Surrogate-model predictions

Task: estimate the estimated r2SCAN result for hafnium interstitial migration in SiC (silicon carbide) (F-43m) (3C, +2 charge state).
Answer: migration barrier 1.84 eV

Q: What does surrogate HSE06 give for barium interstitial migration in Al2O3 (alumina) (C2/m) (θ-phase, +2 charge state)?
A: The migration barrier is 1.39 eV.